These calculated values have been blurred a little, so none is exact.

The short answer is that the approximate r2SCAN meta-GGA migration barrier (in all three dimensions) for Cl$_{i}$ migration in zinc selenide (ZnSe) (1- charge state) is about 1.13 eV.
Question: For Zr$_{i}$ migration in ordered zinc-blende Si$_{0.5}$Ge$_{0.5}$ (1+ charge state, unpaired electrons: 3) (remark: If the spin changes on the way, to 1 unpaired electrons, the barrier in r2SCAN could be as low as 1.99 eV; If the spin changes on the way, to 1 unpaired electrons, the barrier in HSE06 could be as low as 2.05 eV), what is the migration barrier (in all three dimensions) in approximate r2SCAN meta-GGA? Answer: about 2.57 eV.
The approximate r2SCAN meta-GGA functional places the migration barrier (in all three dimensions) for cobalt-vacancy-assisted migration of cobalt-site molybdenum in fluorite-type cobalt disilicide at 2.53 eV.
The approximate r2SCAN meta-GGA value of the migration barrier (in all three dimensions) for gold-vacancy-assisted migration of gold-site copper in gold (Au) is 0.32 eV.
The approximate HSE06 hybrid DFT prediction for the migration barrier (in all three dimensions) of Mn$_{i}$ migration in zinc oxide (ZnO) (2+ charge state, unpaired electrons: 5) is about 0.3 eV.
For a system consisting of titanium-vacancy-assisted migration of titanium-site chromium in C54 titanium disilicide, the approximate r2SCAN meta-GGA migration barrier (along [0 1 1]) is about 3.65 eV.
